Properties predicted by machine learning (not simulated directly)

Calculations on Li on Mg's site in MgZn3Se4 in I-42m with ML-HSE06 (remark: further charges may be stable) yield a (0/-) charge transition level above the VBM of 0.2 eV.
Calculations on non-crystalline Ga0.47N0.37H0.16 (mass density 1.985 g cm⁻³) with ML-r2SCAN+rVV10 (remark: a learned potential made the glass) yield a formation energy relative to the pure elements of -0.4 eV atom⁻¹.
Calculations on Mo3Ga8 intermetallic in C2/m with ML-HSE06 yield an estimated band gap Eg of 0.0 eV.
Calculations on amorphous Si0.9Ca0.1O1.9 on 4H-SiC with ML-r2SCAN with hybrid band edges (remark: a learned potential made the glass; this method failed a lab check) yield a CBO (insulator − the semiconductor) of 2.8 eV.